Formula & Symmetry & Case & Method & Result \\
\hline
lutetium oxide fluoride & P4/nmm & evaluated at temperature T = 300 K & ML-r2SCAN meta-GGA & isotopically pure lattice thermal conductivity 4.1 W/(m K) \\
Ca2Mg2Cd2Sb3P & C2/m & at 300 K & ML-r2SCAN+rVV10 & isotopically pure lattice thermal conductivity 1.31 W/(m K) \\
Ca5Ti3SiGeN10 & Pc & - & ML-r2SCAN meta-GGA & mean lattice thermal conductivity with one isotope of each element at 300 K by the Boltzmann equation in r2SCAN 2.96 W/(m K) \\
LuAgO$_2$ & R$\bar{3}$m & evaluated at temperature T = 300 K & ML-r2SCAN meta-GGA & isotopically pure lattice thermal conductivity 14.1 W/(m K) \\
BaMg$_2$NiH$_8$ & P$\bar{3}$m1 & evaluated at temperature T = 300 K & ML-r2SCAN meta-GGA & isotopically pure lattice thermal conductivity 4.3 W/(m K) \\
HgGa4Sb4Te & P21 & at 300 K & ML-r2SCAN+rVV10 & isotopically pure lattice thermal conductivity 2.72 W/(m K) \\
ordered CdTe$_{0.75}$S$_{0.25}$ & R3m & evaluated at temperature T = 300 K & ML-r2SCAN+rVV10 & isotopically pure lattice thermal conductivity 2.94 W/(m K) \\
barium indium oxide & Cmce & evaluated at temperature T = 300 K & ML-r2SCAN meta-GGA & isotopically pure lattice thermal conductivity 1.65 W/(m K) \\